Learned estimates of DFT results for materials that may not exist.

formula  method  electron injection barrier [eV]
KBr(001) (rock salt type) covered by Sn(100)  ML-r2SCAN+rVV10 with HSE06 band edges  2.7
Y₂SiO₅(−111) (X2 oxyorthosilicate type) covered by Au(111)  ML-r2SCAN+rVV10 with HSE06 band edges  3.9
Ta₃N₅(110) (pseudobrookite type) covered by Mo(110)  ML-r2SCAN+rVV10 with HSE06 band edges  0.3
BeO(10−10) (wurtzite type) covered by CuZn(110)  ML-r2SCAN+rVV10 with HSE06 band edges  5.3
Co(0001) on HfO2(001) (baddeleyite structure)  ML-r2SCAN+rVV10 with HSE06 band edges  1.8
LiNbO₃(11−20) (lithium niobate type) covered by Cu(111)  ML-r2SCAN+rVV10 with HSE06 band edges  0.8
LiYF₄(101) (scheelite type) covered by Os(0001)  ML-r2SCAN+rVV10 with HSE06 band edges  4.5
LaGaO₃(010) (orthorhombic perovskite type) covered by Ba(110)  ML-r2SCAN+rVV10 with HSE06 band edges  1.8
Bi₂O₃(010) (bismite type) covered by Sb(0001)  ML-r2SCAN+rVV10 with HSE06 band edges  1.5
Sr₂TiO₄(001) (K2NiF4 type) covered by Au(111)  ML-r2SCAN+rVV10 with HSE06 band edges  2.1
ZnO(11−20) (wurtzite type) covered by Ir(111)  ML-r2SCAN+rVV10 with HSE06 band edges  0.4
Pt3Sn(111) on HfO2(−111) (baddeleyite structure)  ML-r2SCAN+rVV10 with HSE06 band edges  2.5